Formula, Method, Interface energy [J/m²]
CdZnTe2 (001) contacted by Ca3Au, ML-r2SCAN, -2.29
GaN (10-10) contacted by Mg2Er, ML-r2SCAN, -1.16
ZnO (000-1) contacted by Rh, ML-r2SCAN, 2.00
AlN (0001) contacted by Au3Cu, ML-r2SCAN, 1.76
"HfC on Si(001), with segregated Cl", ML-r2SCAN, 1.12
GaSb (110) contacted by TiZn2, ML-r2SCAN, 0.74
Rh3Te2 on InAs(001), ML-r2SCAN, 0.44
diamond (110) contacted by CaGe, ML-r2SCAN, 3.94